Estimated by a model fitted to DFT

Crystal, System, Theory, "Binding energy ((Si_Hf–Li_i)⁺¹ formed from Si_Hf⁰ + Li_i⁺¹, isolated defects minus complex) [eV]"
monoclinic HfO2, Si_Hf-Li_i complex, ML-estimated DFT-HSE06, 0.9